Machine-learning estimates, not calculations

ML-r2SCAN+rVV10 run on P-31c Ti3O(10-10) on P-31m PbSb2O6(11-20) (remark: this method failed a lab check: work of separation) finished: work of separation = 4.68 J/m²
ML-r2SCAN+rVV10 run on Cmcm LaRh(010) on C2/m NbSb2(20-1) finished: work of separation = 1.81 J/m²
ML-r2SCAN+rVV10 run on Ta3B2(100) (P4/mbm)/SiC(110) (F-43m) (remark: this method failed a lab check: work of separation) finished: work of separation = 3.82 J/m²
ML-r2SCAN+rVV10 run on In(101) on Nb2C(01−11) (anti-CdI2 structure) (remark: this method has passed no lab check, and failed one on pairs that react) finished: work of separation = 2.36 J/m²
ML-r2SCAN+rVV10 run on BaNb4O6(100) (P4/mmm)/SrSnO3(010) (Pnma) (remark: this method failed a lab check: work of separation) finished: work of separation = 2.74 J/m²
ML-r2SCAN+rVV10 run on P63/mmc MgMoN2(0001) on Fd-3m C(111) finished: work of separation = 2.76 J/m²
ML-r2SCAN+rVV10 run on P63/mmc Ta2GaC(0001) on P63mc CdS(0001)B (remark: this method failed a lab check: work of separation) finished: work of separation = 3.24 J/m²
ML-r2SCAN+rVV10 run on HfTe2(0001) (P-3m1)/CrI3(0001) (R-3) (remark: this method failed a lab check: work of separation) finished: work of separation = 0.28 J/m²
ML-r2SCAN+rVV10 run on Pm-3m LaPd3(110) on Im-3m Ta(100) finished: work of separation = 4.4 J/m²
ML-r2SCAN+rVV10 run on I41/amd YSi2(101) on Pnma YCuS2(101) (remark: this method failed a lab check: work of separation) finished: work of separation = 1.61 J/m²
ML-r2SCAN+rVV10 run on NiSb(10-10) (P6_3/mmc)/MgNb2O6(100) (Pbcn) (remark: this method failed a lab check: work of separation) finished: work of separation = 0.59 J/m²
ML-r2SCAN+rVV10 run on ScB12(110) (Fm-3m)/HoMg(110) (Pm-3m) finished: work of separation = 3.9 J/m²
ML-r2SCAN+rVV10 run on P63/mmc MoSe2(0001) on P4/nmm PbBrF(001) finished: work of separation = 0.24 J/m²
ML-r2SCAN+rVV10 run on Ti2InN(0001) (P6_3/mmc)/Ti3O(0001) (P-31c) finished: work of separation = 4.82 J/m²
ML-r2SCAN+rVV10 run on Nb3Sn(100) (Pm-3n)/NiSi3P4(100) (I-42m) (remark: this method failed a lab check: work of separation) finished: work of separation = 3.4 J/m²
ML-r2SCAN+rVV10 run on BaMgF4(010) (Cmc2_1)/TlBiS2(10-14) (R-3m) finished: work of separation = 0.51 J/m²